A machine-learned model estimated all of the following values to approximate the stated functional; they are not calculations or measurements. Some random noise has been added.

Our surrogate DFT (r2SCAN) estimate of the work of separation (relaxed, with the impurity staying on whichever surface gives the lower energy) for the interface between Ir(111) and HfO₂(110) (polar orthorhombic hafnia structure) containing 13.7 atoms of O per square nanometre (remark: not checked against measurements) is about 0.3 J/m^2.
As for the interface between Pt(001) and HfO₂(1̄11) (baddeleyite structure) containing N at a dose of 9.2e14 cm^-2 (remark: this method failed a lab check: a work of adhesion's change between two substrates), the interfacial work of separation (both surfaces relaxed, impurity retained by the one that binds it more strongly) with surrogate r²SCAN+rVV10 comes out at 0.32 J/m^2.
The table lists the surrogate DFT (r2SCAN) relaxed separation work (lower of the values for leaving the impurity on the film or on the substrate) for the Pd(001)/In₂O₃(110) (bixbyite structure) junction incorporating an amount of F equivalent to 1 ML (remark: not checked against measurements) as about 0.6 J/m^2.
For NiAl(110) on TiC(110) (rock salt type) with O at 3.8 atoms per nm² between them (remark: this method has passed no lab check, and failed one on pairs that react), the separation energy per unit area (after relaxation, impurity kept on the side that minimizes the energy) expected from surrogate r²SCAN+rVV10 is 3.56 J/m^2.
Going by surrogate r²SCAN+rVV10, the relaxed work of separation (cost per unit area of detaching the film, with the impurity on the more favourable face) for the interface between Ga(010) and ThO₂(110) (fluorite type) containing a sheet density of 6.3e14 Mg atoms per cm² (remark: this method failed a lab check: a work of adhesion's change between two substrates) should be 1.36 J/m^2.
The entry for the Pt(111)/SiO₂(001) (α-cristobalite structure) stack with H at a dose of 1.1e15 cm^-2 between the layers (remark: not checked against measurements) records the surrogate DFT (r2SCAN) work of separation (relaxed separated slabs minus the joined interface, per unit area, with the impurity on its preferred side) as 1.04 J/m^2.
The surrogate DFT (r2SCAN) impurity-modified work of separation for the Co(0001)/HfO₂(111) (baddeleyite structure) interface after the addition of Mg at an areal density of 8.2 nm^-2 (remark: not checked against measurements) is 1.08 J/m^2.
The surrogate r²SCAN+rVV10 result for the relaxed adhesion energy (work per area to split the interface, minimized over which surface keeps the impurity) of TiAl(101) deposited over H at a coverage of 0.85 ML on Hf-terminated SrHfO₃(101) (orthorhombic perovskite type) (remark: this method failed a lab check: a work of adhesion's change between two substrates) is 0.8 J/m^2.
Going by surrogate r²SCAN+rVV10, the relaxed work of separation for the K(110)/TiC(110) (rock salt type) junction incorporating a sheet density of 9.3e14 O atoms per cm² (remark: this method has passed no lab check, and failed one on pairs that react) should be 1.8 J/m^2.
What does surrogate DFT (r2SCAN) give for the relaxed separation work (lower of the values for leaving the impurity on the film or on the substrate) of Co(0001) bonded to SiO₂(0001) (quartz structure) with F impurities at 4.9e14 cm⁻² in between (remark: not checked against measurements)? about 0.18 J/m^2.
Based on surrogate DFT (r2SCAN), the work of separation (relaxed, with the impurity staying on whichever surface gives the lower energy) for the interface between Ag(111) and OsO₂(101) (rutile type) containing C impurities at 6.1e14 cm⁻² (remark: not checked against measurements) is estimated at about 0.2 J/m^2.
